Surrogate-model predictions

GeSe(100) [Pnma] covered by NiMnSb(110) [F-43m] by ML-estimated r2SCAN+rVV10 (remark: this method failed a lab check: work of separation) → separation work 0.91 J/m2
Li2AgSb(110) [F-43m] covered by PtSn(10-10) [P6_3/mmc] by ML-estimated r2SCAN+rVV10 (remark: this method failed a lab check: work of separation) → separation work 1.24 J/m2
Y2C(0001) [R-3m] covered by CoPt(001) [P4/mmm] by ML-estimated r2SCAN+rVV10 → separation work 3.96 J/m2
CaHBr(001) [P4/nmm] covered by YPt2(111) [Fd-3m] by ML-estimated r2SCAN+rVV10 (remark: this method failed a lab check: work of separation) → separation work 0.51 J/m2
CaH2(001) [Pnma] covered by Mo2C(101) [Pbcn] by ML-estimated r2SCAN+rVV10 (remark: this method failed a lab check: work of separation) → separation work 2.29 J/m2
CuCl(111)A [F-43m] covered by Nb3Au(111) [Pm-3n] by ML-estimated r2SCAN+rVV10 (remark: this method failed a lab check: work of separation) → separation work 2.43 J/m2
BaAu2P4(011) [Fddd] covered by ZrMo2O8(20-1) [C2/c] by ML-estimated r2SCAN+rVV10 → separation work 0.84 J/m2
TaAs2(20-1) [C2/m] covered by LuRh2(111) [Fd-3m] by ML-estimated r2SCAN+rVV10 → separation work 2.97 J/m2
Ir(001)/CaO(110) by ML-estimated r2SCAN+rVV10 (remark: this method failed a lab check: a work of adhesion's change between two substrates) → ideal work of separation (W_sep) 2 J/m2
CaTi2O4(010) [Cmcm] covered by TiB2(0001) [P6/mmm] by ML-estimated r2SCAN+rVV10 → separation work 4.35 J/m2
I41/amd YSi2(001) on P-3m1 SiTe2(0001) by ML-estimated r2SCAN+rVV10 → separation work 0.59 J/m2
PtGe(001) [Pnma] covered by CuS2(100) [Pa-3] by ML-estimated r2SCAN+rVV10 → separation work 1.03 J/m2
Ba2ZnN2(110) [I4/mmm] covered by Ba2ZrS4(110) [I4/mmm] by ML-estimated r2SCAN+rVV10 → separation work 0.81 J/m2
HoHg(100) [Pm-3m] covered by LaBi(100) [Fm-3m] by ML-estimated r2SCAN+rVV10 → separation work 1.64 J/m2
Nb3B2(100) [P4/mbm] covered by Ta2Si(101) [I4/mcm] by ML-estimated r2SCAN+rVV10 → separation work 4.33 J/m2
Nd2O3(0001) [P-3m1] covered by Sr(10-11) [P6_3/mmc] by ML-estimated r2SCAN+rVV10 (remark: this method failed a lab check: work of separation) → separation work 0.78 J/m2
Cu3TaS4(100) [P-43m] covered by TaGe2(10-11) [P6_222] by ML-estimated r2SCAN+rVV10 (remark: this method failed a lab check: work of separation) → separation work 0.85 J/m2
Nb3Te4(10-10) [P6_3/m] covered by Pd2Si(11-21) [P-62m] by ML-estimated r2SCAN+rVV10 → separation work 1.52 J/m2
MgTe2O5(010) [Pbcn] covered by ZrGe(001) [Pnma] by ML-estimated r2SCAN+rVV10 (remark: this method failed a lab check: work of separation) → separation work 1.08 J/m2
LaCuOSe(101) [P4/nmm] covered by CaCl2(010) [Pnnm] by ML-estimated r2SCAN+rVV10 → separation work 0.85 J/m2
Pnma CaZrO3(100) on P21/c Ca3WO6(010) by ML-estimated r2SCAN+rVV10 → separation work 2.97 J/m2
YbHg(100) [Pm-3m] covered by Mg(0001) [P6_3/mmc] by ML-estimated r2SCAN+rVV10 → separation work 1.69 J/m2
SiO2(100) [P4_12_12] covered by SrZrO3(110) [Pm-3m] by ML-estimated r2SCAN+rVV10 → separation work 2.73 J/m2
I4/mcm Co2B(101) on R-3m RbTmS2(10-11) by ML-estimated r2SCAN+rVV10 (remark: this method failed a lab check: work of separation) → separation work 1.11 J/m2